Throughout this document, values are a machine-learned model's estimates of what the named functional would produce, not calculations or measurements. Some random noise has been added.

Surrogate HSE06 puts the binding energy (drop in energy from two distant neutral defects to one neutral pair) for one Li atom adsorbed on the sheet directly beside the Sr-on-Mo substitution in MoSe2 monolayer at 2.27 eV.
The surrogate r2SCAN+rVV10 value of the relaxed separation energy per unit area for the TiN(001)/TiSi2(001) (C49 type) junction incorporating Zr at a coverage of 0.40 ML (remark: this method has passed no lab check, and failed one on pairs that react) is 2.4 J/m2.
The entry for a cluster of three Al and one Se substituted next to a vacancy in diamond cubic Si (Fd3̄m, No. 227) (remark: all defects neutral) records the surrogate HSE06 total cluster binding energy as about 6.0 eV.
The entry for the Pd2Ge/SiGe(001) heterointerface hosting a substitutional Sn atom (remark: an idealized interface) records the surrogate r²SCAN interfacial segregation energy (energy at the preferred interface site, taking the semiconductor interior as zero) as about -0.7 eV.
For the Sn(100)/SiC(11-20) (4H type) junction incorporating 5.6 Zr atoms per square nanometre (remark: not checked against measurements), the work of separation (relaxed separated slabs minus the joined interface, per unit area, with the impurity on its preferred side) expected from surrogate r²SCAN is 2.2 J/m2.
Density functional theory with surrogate r²SCAN puts the solute segregation energy (energy with the dopant at its preferred interface site less that with it in the semiconductor) for the Fe interstitial at the junction of Cr and Si(111) (remark: an idealized interface) at about -3.4 eV.
Our surrogate HSE06 estimate of the association energy (positive means attraction) for neutral defects for Ba on Ge's site next to Zn on Ge's site in diamond-cubic Ge (Fd-3m) is 1.0 eV.
Checked the surrogate HSE06 pair binding energy (neutral pair from neutral constituents, positive = bound) for Pd_i-V_As in CuAu-type In0.5Ga0.5As (alloy in an ordered configuration) and got 2.1 eV.
Within the surrogate HSE06 approximation, the total binding energy for a single C2Ga2V defect in diamond-cubic Ge (Fd-3m) (remark: all defects neutral) takes the value 1.3 eV.
For the complex binding energy (sum of the two neutral formation energies minus that of the neutral pair) for an added O atom on top of the layer directly beside one F atom in place of a host Se atom in WSe2 monolayer, the surrogate HSE06 value is 2.1 eV.
Applied to an interface holding 3/4 ML of F between Ir(111) and B-terminated aluminium diboride-structured TiB2(0001) (remark: not checked against measurements), surrogate r²SCAN gives the relaxed film-substrate work of separation as 0.4 J/m2.
Here the binding energy of the added interstitial for a single Au interstitial added to the vacancy-dopant cluster N2V in Ge (remark: all defects neutral) is given by surrogate HSE06 as 3.6 eV.
According to surrogate HSE06, the E_bind for neutral pair from neutral constituents (positive means attraction) for interstitial Fe next to interstitial Li in beta-Si3N4 (P63/m) equals 1.27 eV.
What does surrogate r²SCAN give for the best-site segregation energy (interface minus semiconductor interior) of Se substituting for Ge at the interface that Ge(110) forms with PtSi (remark: an idealized interface)? -2.2 eV.
The surrogate HSE06 value of the total binding energy (neutral cluster relative to all its separate neutral parts, positive if bound) for a dopant-vacancy complex of composition PBe3V in silicon-I is 6.3 eV.
